Machine-learning estimates, not calculations

## zinc-blende ZnS, nearest-neighbour pair of the O interstitial and a vacant Zn site
ML-estimated HSE06 results
remark: shallow levels aren't counted
ε(0/-1) measured down from the conduction band edge: 2.17 eV

## hafnon, HfSiO4, P on Hf's site next to interstitial Co
ML-HSE06 results
remark: shallow levels aren't counted
ε(0/-1) above the valence band maximum: 5.23 eV

## CuAu-type InGaAs2, Li atom occupying a Ga site paired with Si in place of one In atom, an ordered alloy
estimated HSE06 results
remark: shallow levels aren't counted
0/-1 thermodynamic level (from VBM): 0.03 eV

## rutile SnO2, C substituting for O paired with Ta at a site normally held by Sn at nearest-neighbour distance
ML-estimated HSE06 results
complex binding energy, C_O(+4) + Ta_Sn(+1) → C_O–Ta_Sn(+5): -1.1 eV